Ba2SiIrO6 [P21] | ML-r2SCAN shifted to the HSE06 gap | nc(589 nm): 2.05
Ba2SeS [R-3m], hydrogen interstitial defect, Δμ at the growth limit of lowest defect ΔHf | ML-r2SCAN+rVV10 with HSE06 band edges (remark: further charges may be stable) | formation energy (charge +1, Fermi level at VBM): -0.17 eV
La2Pd3AuBi4 [P-4m2] | ML-r2SCAN meta-GGA | width of the energy range where the principal components of Re ε differ in sign: 0.000 eV
NiGaAsO6 [P312] | ML-r2SCAN meta-GGA | bulk modulus divided by modulus of rigidity: 1.73
Mg3(CO3)2(OH)2 [P21/c] | ML-r2SCAN meta-GGA | elastic constant C44: 43.1 GPa
KYZnBr6 [P-31c] | ML-r2SCAN+rVV10 shifted to the HSE06 gap | direct absorption onset at α = 1 μm⁻¹: 4.92 eV
Ca2Ga2Te2S3 [P-3m1] | ML-r2SCAN + SOC | spin-splitting energy ΔE (CB): 0.0 meV
Rb8CaCu3Cl6 [P21] | ML-r2SCAN+rVV10 | magnetization: 0.013 T